Neural-network predictions (not simulated directly)

orthorhombic MnNa2Cl4 [No. 55] by ML-r2SCAN → ω_LO,max 281 1/cm